A fitted model's guesses for possibly hypothetical materials (not calculations):

[ML-DFT (r2SCAN)] Zr4AuInN2 in P-6m2, hexagonal: optical reflectivity R at 450 nm = 52 %
[ML-DFT (r2SCAN)] Zn2Fe2Co2F5 in Pmm2, orthorhombic: optical reflectivity R at 450 nm = 32 %